ML estimates (not simulated directly).

Y₆PtAu₅ (Immm, orthorhombic) by ML-DFT (r2SCAN) -> interband ε2 (1.5 eV) 6.18
Sc2Pd8As (P4/mmm) by ML-DFT (r2SCAN) -> interband ε2 (1.5 eV) 30.1
Zr5N2 (R-3m) by ML-DFT (r2SCAN) -> interband ε2 (1.5 eV) 21.7
Sr₂CuAu₃Al₄ (P4̄m2, tetragonal) by ML-DFT (r2SCAN) -> interband ε2 (1.5 eV) 20.5
Sr₂Rh₄PtB₄ (Fmmm, orthorhombic) by ML-DFT (r2SCAN) -> interband ε2 (1.5 eV) 28.5
NiW₂Zn₃ (P4/mmm, tetragonal) by ML-DFT (r2SCAN) -> interband ε2 (1.5 eV) 26.4
Sc₅YIn₃ (P6₃/mcm, hexagonal) by ML-DFT (r2SCAN) -> interband ε2 (1.5 eV) 24.4
ZrAu₃Mg (C2/m, monoclinic) by ML-DFT (r2SCAN) -> interband ε2 (1.5 eV) 24.8
SrP₅ (Pnma, orthorhombic) by ML-DFT (r2SCAN) -> interband ε2 (1.5 eV) 3.49
SrIn₇ (Fm3̄m, cubic) by ML-DFT (r2SCAN) -> interband ε2 (1.5 eV) 31.4
FeW₄ (C2/m, monoclinic) by ML-DFT (r2SCAN) -> interband ε2 (1.5 eV) 33.9
LaTh₃Ti₃V₂Ge₆ (P1̄, triclinic) by ML-DFT (r2SCAN) -> interband ε2 (1.5 eV) 22.6
Zr₆AgSb₂ (P6̄2m, hexagonal) by ML-DFT (r2SCAN) -> interband ε2 (1.5 eV) 27.2
UMo₅Au₇ (Imm2, orthorhombic) by ML-DFT (r2SCAN) -> interband ε2 (1.5 eV) 35.1
CrSnTe₃ (P2₁/m, monoclinic) by ML-r²SCAN+rVV10 -> interband ε2 (1.5 eV) 13.2
CaFe₂Ga₃ (Cmcm, orthorhombic) by ML-DFT (r2SCAN) -> interband ε2 (1.5 eV) 22.5
Ca₂AlSi (P1̄, triclinic) by ML-DFT (r2SCAN) -> interband ε2 (1.5 eV) 15.3
Si2Fe3Al (P63/mmc) by ML-DFT (r2SCAN) -> interband ε2 (1.5 eV) 23.7
HfZrMoRh (F4̄3m, cubic) by ML-DFT (r2SCAN) -> interband ε2 (1.5 eV) 27.1
Ca₂AuZn₄Sb₃ (P4̄m2, tetragonal) by ML-DFT (r2SCAN) -> interband ε2 (1.5 eV) 14.1
CeGa₂ (P6/mmm, hexagonal) by ML-DFT (r2SCAN) -> interband ε2 (1.5 eV) 21.1
Mn12Si5 (I4/m) by ML-DFT (r2SCAN) -> interband ε2 (1.5 eV) 26.0
Zr₃Zn₇Ga₂CoNi₂₀ (P6̄2m, hexagonal) by ML-DFT (r2SCAN) -> interband ε2 (1.5 eV) 32.8
YRhNi (Imma, orthorhombic) by ML-DFT (r2SCAN) -> interband ε2 (1.5 eV) 34.1
BaMg₅Al₂ (Immm, orthorhombic) by ML-DFT (r2SCAN) -> interband ε2 (1.5 eV) 33.9
Y₃GeAu₂ (P4/mmm, tetragonal) by ML-DFT (r2SCAN) -> interband ε2 (1.5 eV) 18.7
Ho₆Mg₂₃P (Fm3̄m, cubic) by ML-DFT (r2SCAN) -> interband ε2 (1.5 eV) 29.4
Y₂InGa₆ (C2/m, monoclinic) by ML-DFT (r2SCAN) -> interband ε2 (1.5 eV) 39.3
Ca4PdAg (P4/mcc) by ML-DFT (r2SCAN) -> interband ε2 (1.5 eV) 12.9
TiRhAg4 (P4/mmm) by ML-DFT (r2SCAN) -> interband ε2 (1.5 eV) 27.3
La2Mg4Ag3Pd8N3 (P2/m) by ML-DFT (r2SCAN) -> interband ε2 (1.5 eV) 17.3
TiNb₂InNi₄ (R32, rhombohedral) by ML-DFT (r2SCAN) -> interband ε2 (1.5 eV) 23.3